Note: every value here is a machine-learned estimate of the named method's result; none was calculated or measured. Some random noise has been added.

Estimated r²SCAN predicts the work of separation for RuAl(110) on ReB2(11-20) with oxygen at a dose of 1.2e15 cm^-2 trapped beneath the film (remark: not checked against measurements) to be about 1.7 J/m2.
Next is Ni(001) in contact with MgO(001) across an interface containing 1.4e15 boron atoms per square centimetre (remark: not checked against measurements), where estimated r²SCAN puts the work of separation (relaxed separated slabs minus the joined interface, per unit area, with the impurity on its preferred side) at 1.1 J/m2.
Here the relaxed separation work (lower of the values for leaving the impurity on the film or on the substrate) for an overlayer of Al(001) on Ti-ended TiB2(0001) with 9.5e14 hydrogen atoms per square centimetre at the buried interface (remark: this method has passed no lab check, and failed one on pairs that react) is given by estimated r²SCAN+rVV10 as 2.17 J/m2.
With the estimated r²SCAN+rVV10 functional, the relaxed separation energy per unit area for B-ended TiB2(0001) coated with Os(0001), with chlorine impurities at 1.1e15 cm⁻² at the boundary (remark: this method has passed no lab check, and failed one on pairs that react) works out to 0.87 J/m2.
We report the estimated r²SCAN+rVV10 relaxed separation work (lower of the values for leaving the impurity on the film or on the substrate) for Tl(0001) bonded to KBr(001) with zirconium impurities at 8.6e14 cm⁻² in between (remark: this method failed a lab check: a work of adhesion's change between two substrates) as 0.4 J/m2.
The estimated r²SCAN+rVV10 functional places the film-substrate work of separation (including relaxation, with the impurity remaining on the surface where it is more stable) for the Au(001)-on-NaF(001) interface carrying hydrogen at a coverage of 0.46 ML (remark: this method failed a lab check: a work of adhesion's change between two substrates) at about 0.23 J/m2.
Checked the estimated r²SCAN relaxed film-substrate work of separation for Pd(001) deposited over chlorine at 3.6 atoms per nm² on ZnO(10-10) (remark: not checked against measurements) and got 0.15 J/m2.
The work of separation after relaxation for a film of Rh(111) on baddeleyite-structured ZrO2(-111) with aluminum at a coverage of 0.45 ML at the interface (remark: this method failed a lab check: a work of adhesion's change between two substrates), according to estimated r²SCAN+rVV10, is about 1.59 J/m2.
